Surrogate-model predictions

estimated HSE06 hybrid DFT run on monoclinic zirconia, defect pair of substitutional Si on the Zr site and substitutional Ni on the Zr site (remark: shallow levels aren't counted) finished: (1+/2+) charge transition level above the VBM = 0.37 eV
ML-HSE06 hybrid DFT run on BN (space group F-43m), Be on B's site next to interstitial Co (remark: shallow levels aren't counted) finished: (1−/0) charge transition level above the VBM = 5.53 eV